Cu2InAlS4 in I-42m, F on S's site by ML-HSE06 (remark: further charges may be stable) => transition level below conduction band (0/-1) 0.49 eV